Surrogate-model predictions

C49 ZrSi$_{2}$(010)/tetragonal CdSnP$_{2}$(110) stack by estimated r²SCAN+rVV10 (remark: this method failed a lab check: work of separation) -> work of separation 2.06 J/m²
orthorhombic CaZrO$_{3}$(001)/bixbyite-type Pr$_{2}$O$_{3}$(110) stack by estimated r²SCAN+rVV10 -> work of separation 1.55 J/m²
Pm-3n Nb3Ge(100) on Fm-3m AgBr(100) by estimated r²SCAN+rVV10 (remark: this method failed a lab check: work of separation) -> work of separation 1.94 J/m²
AgMg(110)/TaN(10$\bar{1}$0) (tungsten carbide type) stack by estimated r²SCAN+rVV10 (remark: this method has passed no lab check, and failed one on pairs that react) -> work of separation 1.68 J/m²
tetragonal Ni$_{3}$P(110)/hexagonal C(0001) stack by estimated r²SCAN+rVV10 -> work of separation 0.4 J/m²
P-3m1 CaMg2N2(0001) on Fm-3m LiCl(100) by estimated r²SCAN+rVV10 -> work of separation 0.36 J/m²
tetragonal ZnSiAs$_{2}$(110)/orthorhombic Na$_{2}$PtO$_{2}$(001) stack by estimated r²SCAN+rVV10 -> work of separation 0.4 J/m²
Pd(001)/C49-type HfSi$_{2}$(111) stack by estimated r²SCAN+rVV10 (remark: this method has passed no lab check, and failed one on pairs that react) -> work of separation 4.43 J/m²
cubic ZrC(100)/trigonal ZrSe$_{2}$(0001) stack by estimated r²SCAN+rVV10 (remark: this method failed a lab check: work of separation) -> work of separation 0.72 J/m²
rhombohedral GeTe(11$\bar{2}$0)/vacancy-ordered double perovskite Cs$_{2}$ZrCl$_{6}$(100) stack by estimated r²SCAN+rVV10 -> work of separation 0.16 J/m²
Li(110)/TiSi$_{2}$(010) (C49 type) stack by estimated r²SCAN+rVV10 (remark: this method has passed no lab check, and failed one on pairs that react) -> work of separation 1.92 J/m²
C2/m TaSb2(001) on C2/c ZnSiO3(100) by estimated r²SCAN+rVV10 (remark: this method failed a lab check: work of separation) -> work of separation 2.05 J/m²